Surrogate-model predictions

monoclinic HfO2, N on O's site next to P on O's site / ML-estimated HSE06 / charge-neutral pair binding energy 2.38 eV